A fitted model's guesses for known or invented materials (not calculations).

ErMg(110) with a SnSe$_{2}$(0001) overlayer was studied in ML-r2SCAN+rVV10 (remark: this method failed a lab check), where its work of separation W$_{sep}$ equals 3.28 J m-2.
Within ML-HSE06, Pd on S's site in Mo2Se3S (space group P3m1) (remark: further charges may be stable) is found to have a charge-state transition level (+1/0) referenced to the VBM of 0.13 eV.
Within ML-r2SCAN+rVV10, SnO$_{2}$–HfO$_{2}$–Al$_{2}$O$_{3}$–In$_{2}$O$_{3}$ glass (62.8 mol% SnO$_{2}$, 30.9 mol% HfO$_{2}$, 3.7 mol% Al$_{2}$O$_{3}$, 2.7 mol% In$_{2}$O$_{3}$) (remark: a learned potential made the glass) is found to have a density of 7.26 g/cm³.
Within ML-HSE06, Y3FeC2N2O7 (space group Cm) is found to have a low-frequency dielectric constant of 14.8.
amorphous Si49C17H21N13 at 2.488 g/cm³ was studied in ML-r2SCAN+rVV10 (remark: a learned potential made the glass), where its modulus of elasticity equals 157 GPa.
CuInS$_{2}$(101) with a KCl(100) overlayer was studied in ML-r2SCAN+rVV10 (remark: this method failed a lab check), where its work of separation W$_{sep}$ equals 0.25 J m-2.
Within ML-r2SCAN+rVV10, Si$_{0.72}$Y$_{0.16}$Al$_{0.12}$O$_{0.97}$N$_{0.59}$ glass (remark: a learned potential made the glass) is found to have a density of 3.22 g/cm³.
Within ML-r2SCAN, a film of crystalline Ag$_{3}$Ti on amorphous SiO$_{2}$ (remark: a learned potential made the glass; this method failed a lab check) is found to have a WF_eff of 4.01 eV.
Within ML-r2SCAN+rVV10 with HSE06 band edges, MgO(100) contacted by RuB$_{2}$(001) (remark: this method failed a lab check) is found to have an n-type Schottky barrier height of 3.02 eV.
HfZn$_{4}$Cd$_{11}$Se$_{16}$ (space group I-42m) was studied in ML-r2SCAN+rVV10, where its estimated E$_{gap}$ equals 0.00 eV.
Within ML-r2SCAN+rVV10, the (100) face of ordered SrTe$_{0.5}$S$_{0.5}$ (space group Fm-3m) is found to have a VBM depth below vacuum of 4.57 eV.
The (110) surface of ScInAl (space group Imma) was studied in ML-r2SCAN, where its work function Φ equals 4.04 eV.
Within ML-r2SCAN, the (10-1) face of Au$_{2}$AgRhSr$_{8}$ (space group P2/m) is found to have a specific surface energy of 0.44 J m-2.
Within ML-r2SCAN+rVV10 with HSE06 band edges, MgF$_{2}$(110) on a La$_{2}$O$_{2}$Se(0001) substrate is found to have a barrier height for holes going from MgF$_{2}$ to La$_{2}$O$_{2}$Se of -5.37 eV.
Within ML-r2SCAN, the (310) surface of Ta4HfN5 (space group I4/m) is found to have a specific surface energy of 1.43 J m-2.
Y$_{2}$O$_{3}$–SiO$_{2}$–ZrO$_{2}$–B$_{2}$O$_{3}$ glass (29.9 mol% Y$_{2}$O$_{3}$, 42.2 mol% SiO$_{2}$, 21.8 mol% ZrO$_{2}$, 6.1 mol% B$_{2}$O$_{3}$) was studied in ML-r2SCAN with HSE06's shift (remark: a learned potential made the glass; this method failed a lab check), where its estimated Tauc band gap equals 5.70 eV.
Within ML-r2SCAN, the (21-31) face of CeCa$_{4}$O$_{6}$ (space group R-3c) is found to have a specific surface energy of 0.92 J m-2.
Within ML-r2SCAN+rVV10 with HSE06 band edges, a V(110)/PbF$_{2}$(110) stack is found to have an n-type Schottky barrier height of 2.11 eV.
Within ML-r2SCAN, VBiS$_{4}$ (space group I4$_{1}$/a) is found to have an effective hole mass of 0.88 mₑ.
Within ML-r2SCAN0, Ba4As2Se (space group Cc) is found to have a high-frequency dielectric constant of 6.91.
A neutral missing oxygen atom (VO) in In$_{2}$Rh$_{3}$O$_{2}$ (space group R-3m) (O-rich) was studied in ML-r2SCAN, where its formation energy equals 2.68 eV.
AlAgLa$_{2}$S$_{5}$ (space group Cmc2$_{1}$) was studied in ML-r2SCAN, where its low-frequency dielectric constant equals 18.7.
Within ML-DD-RSH-CAM, a missing carbon atom (VC) in Al$_{4}$CO$_{4}$ (space group Cmc2$_{1}$) (remark: further charges may be stable) is found to have a charge-state transition level (0/-1) referenced to the VBM of 5.56 eV.
La$_{6}$Ra$_{5}$As$_{3}$ClO$_{21}$ (space group P6$_{3}$/m) was studied in ML-r2SCAN (remark: without LO-TO splitting), where its highest phonon wavenumber at q = 0 (without LO–TO splitting) equals 742 cm^-1.